Estimates for ideal, clean interfaces

Within ML-r2SCAN+rVV10, an orthorhombic BaCO$_3$ (101)/β-NaN$_3$ (01$\bar{1}$2) stack is found to have a work of separation of 0.41 J/m².

Within ML-r2SCAN+rVV10, a L21 Co$_2$FeAl (110)/rhombohedral BiFeO$_3$ (11$\bar{2}$0) stack (remark: this method failed a lab check: work of separation) is found to have a work of separation of 1.84 J/m².

Within ML-r2SCAN+rVV10, a cubic GaSb (100)/rock-salt MgO (100) stack is found to have a work of separation of 0.62 J/m².

Within ML-r2SCAN+rVV10, an orthorhombic FeB (110)/β-Mo$_2$N (001) stack is found to have a work of separation of 3.49 J/m².